Na₂AlNbO₅ (sodium aluminum niobium oxide) [P1̄] / ML-DFT-HSE06 / refractive index: 1.80
Sb₂HgTeO₆ [R3̄] / ML-DFT-r2SCAN / refractive index: 2.35
CaCoF4 [I41/a] / ML-DFT-HSE06 / refractive index: 1.506
Li₂CdNpF₈ (lithium cadmium neptunium fluoride) [I4̄] / ML-DFT-HSE06 / refractive index: 1.546
yttrium phosphate [Cmcm] / ML-DFT-HSE06 / refractive index: 1.68
Be₂AsN₃ [Cmc2₁] / ML-DFT-HSE06 / refractive index: 2.18
magnesium titanate [P1] / ML-r²SCANh, of the electrons alone, at long wavelengths / refractive index: 2.02
Pu₂(SeO₄)(TeO₃)₂ [Pnma] / ML-DFT-r2SCAN / refractive index: 2.08
SrBi2O4 [Pnma] / ML-DFT-HSE06 / refractive index: 2.19
Na₃TaSe₂S₂ [Cmm2] / ML-r²SCAN and r²SCAN+rVV10 / refractive index: 1.90
SrSnF₆ (strontium tin fluoride) [R3̄m] / ML-DFT-HSE06 / refractive index: 1.473
RbTmSe₂ (rubidium thulium selenide) [R3̄m] / ML-r²SCAN and r²SCAN+rVV10 / refractive index: 2.23